1. Ta$_{0.63}$Mg$_{0.2}$Zr$_{0.09}$Hf$_{0.08}$O$_{2.11}$ glass: ML-r2SCAN with HSE06's shift (remark: a learned potential made the glass; this method failed a lab check) estimated Tauc gap 4.8 eV
2. Nb$_{5}$Si$_{3}$/InAlP$_{2}$(110) interface: ML-r2SCAN interface energy 1.1 J/m²
3. Ra3VI7O23 in P-1: ML-r2SCAN electronic permittivity by r2SCAN 3.7
4. MnSb$_{4}$O$_{12}$ in C2/c, #15: ML-HSE06 electronic permittivity 4.4